Estimates, from a fitted model

# ML-estimated low-frequency dielectric constant; ML-estimated Young modulus [GPa]; ML-estimated incompressibility [gigapascals]; ML-estimated thermal conductivity [W/mK]
RbYW2O8, 12 99 107 2.81
TbTiSbO6 [Pnma], 20 197 153 3.71
ClH6F3O3, 4.7 15.3 12.4 1.07
Ba0.78Ca0.22ZrO3 [I4/mcm], 50 224 152 3.10
NaCrAgO4 [Fd-3m], 8 44.1 48.8 1.24
Sr0.7Ca0.3O3H4, 8 49.6 35.5 2.31
Ca4Nd0.25Y0.75B3O10, 11 113 102 2.23
HoTiNbO6, 26 185 158 2.14
Y2ZnO4, 12 160 136 6.1
BaCa11B6WO24, 11 99 89 2.25
In0.94B0.06N, 13 159 139 27.1
BiI2.94F0.06 [R-3], 10 18.7 12.2 0.409
SrHf0.91Ti0.09O3, 33 239 160 3.96
ZnSr(MoO4)2, 9 72 60 2.12
TiPbSeS2, 69 55 41.8 0.86
AgPSe3, 11 24.2 20.6 0.82
RbPO2, 6.1 30.7 23.8 1.74
Cu0.2Mn0.8SeO3, 9 59 48.0 2.03
SrTa2Bi2Pd3O15, 38 170 137 2.39
TbYO3, 18 189 152 3.12
CaSn0.31Ti0.69O3 [P4mm], 150 232 160 2.71
MgAlRhO4, 8 206 186 7.6
Fe1.9Sc0.1O3, 23 208 206 8.1
CoMgS2, 13 91 69 2.97